Surrogate-model predictions

| Compound | Theory | Remark | W_sep [J m-2] |
|---|---|---|---|
| Ir(110) [Fm-3m] on a MoS2(0001) [R3m] substrate | estimated r2SCAN+rVV10 | this method failed a lab check: work of separation | 2.05 |